* BePt3S4 (P42/mmc), (101) face, from the bulk band edges: ML-DFT (r2SCAN) E_vac − E_VBM 5.74 eV
* monolayer SnS on Ru(10-11): ML-r²SCAN+rVV10 with HSE06 band edges (remark: this method failed a lab check) n-type Schottky barrier 0.66 eV
* KRb2ScSb2 (Amm2), O on Sb's site, in the growth that favours it most: ML-r²SCAN with HSE06 band edges (remark: further charges may be stable) defect formation energy at mid-gap 1.71 eV
* LaSi on AlN(0001): ML-DFT (r2SCAN) specific interface energy γ_i 1.67 J m⁻²
* Cs3K2Al3TiF18 (Cm): ML-DFT (r2SCAN) effective mass of a hole (m*_h) 30.6 m0
* Li3MoN3 (Cc): ML-DFT (r2SCAN) predicted VBM–CBM gap 2.31 eV
* SnZr on amorphous HfO2: ML-DFT (r2SCAN) (remark: a learned potential made the glass) rigid work of separation 1.64 J m⁻²
* largely disordered VSc electrode on a-ZrO2, with 4.5 interfacial O atoms per nm²: ML-DFT (r2SCAN) (remark: a learned potential made the glass) rigid work of separation 4.51 J m⁻²
* Pt9W4O (P63/mmc): ML-DFT (r2SCAN) bulk modulus B 290 GPa
* sodium fluoride (100) on a lutetium nitride (100) substrate: ML-r²SCAN+rVV10 with HSE06 band edges barrier height for holes going from NaF to LuN -6.08 eV
* a-Ta–Al–La–Si–O (9.8 at.% Ta, 9.8 at.% Al, 9.1 at.% La, 6.3 at.% Si and 65.2 at.% O): an ML model of a learned potential density 5.38 g/cm^3
* MnGa2Si3 (Pmm2): ML-DFT (r2SCAN) free-carrier plasma frequency 3.77 eV
* C12H8Cu2N4S3 (P2/c), W replacing H (W_H): ML-r²SCAN with HSE06 band edges (remark: further charges may be stable) E(0/+) - E_VBM 1.06 eV
* Ni5(AsO4)3Cl (P63/m): ML-DFT (r2SCAN) static relative permittivity 8.0
* MgZn2TeSe2 (Cmc21): ML-r²SCAN+rVV10 effective mass of a hole (m*_h) 0.87 m0
* SrSn3S4 (R3m): ML-DFT (r2SCAN) conduction-band effective mass 0.33 m0